Machine-learning estimates, not calculations

With ML-HSE06, we obtain for W at a site normally held by Ga paired with interstitial Fe at nearest-neighbour distance in zinc-blende GaAs a fixed-charge binding energy for W_Ga(+2) + Fe_i(+1) → W_Ga–Fe_i(+3) of -0.33 eV.
Calculations on one Sc atom in place of a host C atom directly beside the H interstitial in diamond with ML-HSE06 yield a stabilization energy of the pair in Sc_C(0) + H_i(0) → Sc_C–H_i(0) of 3.27 eV.
Calculations on Al on Si's site next to interstitial Na in 4H-SiC with ML-predicted HSE06 yield a binding energy (positive if they attract) (Al_Si(-1) + Na_i(+1) → Al_Si–Na_i(0)) of 0.63 eV.
With surrogate HSE06, we obtain for an extra H atom between lattice sites and one P atom in place of a host Si atom side by side in diamond cubic Si (space group Fd-3m) a charge-neutral pair binding energy of 1.45 eV.
With surrogate HSE06, we obtain for a single Fe interstitial paired with Ge on the Y sublattice at nearest-neighbour distance in bixbyite Y2O3 a binding energy (positive if they attract) (Fermi level at mid-gap) of 0.37 eV.
Calculations on a nearest-neighbor pair of a vacancy on the silicon site and tungsten on the silicon site in ZrSiO4 (space group I41/amd) with ML-HSE06 yield a stabilization energy of the pair in W_Si(0) + v_Si(-4) → W_Si–v_Si(-4) of 0.33 eV.
Calculations on the nearest-neighbour pair of substitutional Sc on the Hf site and interstitial Ni in polar orthorhombic HfO2 with estimated HSE06 yield a fixed-charge binding energy for Sc_Hf(-1) + Ni_i(+3) → Sc_Hf–Ni_i(+2) of 1.01 eV.
With ML-HSE06, we obtain for a complex of a Te_P substitution and Te substituting for P in 3C-GaP a binding energy (positive if they attract) (between neutral defects) of -0.41 eV.
Calculations on the Li_Be-Zn_Be pair in wurtzite BeO with surrogate HSE06 yield a binding energy of the pair in charge state +1 of 0.44 eV.
With ML-HSE06, we obtain for Si on Ca's site next to interstitial F in α-CaF2 a binding energy of the pair in charge state -1 of 0.67 eV.
Calculations on Ta replacing a Ga atom beside an In atom occupying a Ga site in wurtzite GaN with estimated HSE06 yield an association energy for In_Ga(0) + Ta_Ga(+1) → In_Ga–Ta_Ga(+1) of 0.11 eV.
Calculations on the Li_Zn substitutional defect as a nearest neighbour of an interstitial Fe atom in crystalline InGaZnO4, with Ga and Zn ordered in rows with ML-predicted HSE06 yield an energy lowering upon pairing, Li_Zn(0) + Fe_i(+3) → Li_Zn–Fe_i(+3) of 1.81 eV.
Calculations on the 1NN complex of a single Sn atom replacing Si with the V_Si defect in α-quartz SiO2 with estimated HSE06 yield a binding energy (positive if they attract) (Fermi level at the conduction band's bottom) of -0.25 eV.
Calculations on Li substituting for Mg next to Nb in place of one Mg atom in rock-salt MgO with ML-predicted HSE06 yield a Fermi-level-dependent binding energy at the valence band's top of 0.96 eV.
With surrogate HSE06, we obtain for the C_O substitutional defect and one Ge atom in place of a host Hf atom on neighbouring sites in Hf0.5Zr0.5O2 in hafnia's polar orthorhombic form, with Hf and Zr in alternate (001) planes a charge-conserving binding energy for C_O(+4) + Ge_Hf(0) → C_O–Ge_Hf(+4) of 2.24 eV.
With estimated HSE06, we obtain for the nearest-neighbour pair of an interstitial Na atom and the Mg-on-Sn substitution in rutile SnO2 an equilibrium binding energy at the conduction band's bottom of 1.34 eV.